formula  space group  case  method  formation energy E_f [eV]
NaAu31S16  R-3m  neutral vacant sulfur site, in the sulfur-rich limit  ML-r²SCANh  1.91
NiCuAl2  Fm-3m  neutral vacant copper site, in the copper-rich limit  ML-DFT (r2SCAN)  0.14
AgAlSiSe4  I-4  neutral vacant silver site, in the silver-rich limit  ML-DFT (r2SCAN)  1.18
NbPd2  Immm  neutral Pd vacancy, Pd-rich  ML-DFT (r2SCAN)  2.28
CaMnBaO4  Imma  neutral O vacancy, O-rich  ML-r²SCAN+U  2.61
CaFeGaO4  P4122  neutral vacant oxygen site, in the oxygen-rich limit  ML-r²SCAN+U  4.55
MgZrAu  P63/mmc  neutral vacant gold site, in the gold-rich limit  ML-DFT (r2SCAN)  2.86
BaZn13  Fm-3c  neutral vacant barium site, in the barium-rich limit  ML-DFT (r2SCAN)  3.32
RbTi4V6Si8O30  C2/m  neutral vacant oxygen site, in the oxygen-rich limit  ML-DFT (r2SCAN)  5.77
CaSi2  P6/mmm  neutral vacant calcium site, in the calcium-rich limit  ML-DFT (r2SCAN)  2.03
Ag2MgGeO4  I-42m  neutral Ag vacancy, Ag-rich  ML-DFT (r2SCAN)  0.75
NaAgIn2Se2S2  R-3m  neutral vacant sodium site, in the sodium-rich limit  ML-r²SCAN+rVV10  2.77
Mg3WN4  I-43m  neutral vacant nitrogen site, in the nitrogen-rich limit  ML-DFT (r2SCAN)  3.37
SrC2O4·2H2O  P21/c  neutral vacant oxygen site, in the oxygen-rich limit  ML-r²SCAN+rVV10  3.36
Ce2SnBr8  C2/m  neutral Br vacancy, Br-rich  ML-r²SCAN+rVV10  2.71
CdAg2Te2  Pnma  neutral Te vacancy, Te-rich  ML-r²SCAN+rVV10  1.61
SrGa2Se4  Fddd  neutral vacant selenium site, in the selenium-rich limit  ML-r²SCAN+rVV10  2.97
Cs3AlGa4Si4O16  P63/m  neutral vacant oxygen site, in the oxygen-rich limit  ML-DFT (r2SCAN)  4.84
Y3Ge6N11  P4bm  neutral Ge vacancy, Ge-rich  ML-DFT (r2SCAN)  4.65
CaMg2Sb2  P-3m1  neutral vacant magnesium site, in the magnesium-rich limit  ML-DFT (r2SCAN)  2.64
Ba12PtAu6  Im-3  neutral vacant gold site, in the gold-rich limit  ML-DFT (r2SCAN)  1.19
Tl3Co5Ge2W  P-3m1  neutral vacant cobalt site, in the cobalt-rich limit  ML-DFT (r2SCAN)  0.15
ScPt3O6  R-3  neutral O vacancy, O-rich  ML-DFT (r2SCAN)  2.38
In2Nb4N3  P-6m2  neutral In vacancy, In-rich  ML-DFT (r2SCAN)  0.98